Estimates, from a fitted model

Columns: ML-estimated elastic modulus [gigapascals]; ML-estimated enthalpy of formation [eV/atom]; ML-estimated highest optical mode frequency [cm⁻¹]; ML-estimated bulk modulus [GPa]; ML-estimated thermal conductivity [W/(cm K)]
Ba0.42Ni4Sb5.4Sn6.6, 113, -0.27, 204, 90, 0.216
C2Er9Si3, 130, -0.68, 414, 80, 0.0339
BBa3H4O2, 53, -1.6, 2030, 39, 0.0149
Fm-3m Hf0.91W0.09C, 450, -1.0, 598, 260, 0.234
Ti0.2V0.8C, 473, -0.63, 722, 270, 0.295
Ag3N11Na6Si6, 134, -0.8, 1032, 100, 0.0365
C2Hf2N3Nb3, 434, -1.3, 686, 290, 0.256
Br4O12Sn, 37.1, -0.23, 867, 24, 0.0180
C0.92N0.08, 238, 0.06, 1818, 120, 0.68
Mg0.4Cd0.6NiGe, 117, -0.27, 297, 100, 0.275
La0.34Pr2.66NbO7, 166, -3.5, 795, 120, 0.0087
CdGe, 55, 0.07, 176, 56, 0.208
Rh2MnGa, 192, -0.63, 246, 190, 0.206
Pnma AuHf3, 177, -0.36, 203, 140, 0.151